Estimates, from a fitted model

For each compound: ML-estimated elastic modulus [GPa]; ML-estimated formation enthalpy [eV/atom]
Mn5Si5O18, 146 -2.58
Zr-Cu-Sn compound Zr1.71Cu2Sn1.29, 160 -0.47
lithium thallium oxide (Li3TlO2), 53 -1.60
Nd2Ge2O7, 148 -2.90
Zr-Cu-Bi compound ZrCuBi, 122 -0.36
Fe7Cu, 170 0.05
Cr3B3.85Zr0.15, 449 -0.46
barium thallium selenide (BaTl4Se7), 29.5 -0.57
Y2Si2Se7, 51 -1.27
Co2TaAl4 (Immm), 254 -0.46
titanium tungsten carbide (Ti0.87W0.13C), 486 -0.89
beryllium thallium carbide (Be3Tl2C3), 130 0.28
Hf-Ni-Sn compound Hf2.21Ni2Sn0.79, 198 -0.58
CrFe3N (Pm-3m), 270 -0.17
TaC0.931N0.049, 509 -0.74
scandium hafnium oxide (Sc2Hf2O7), 265 -3.83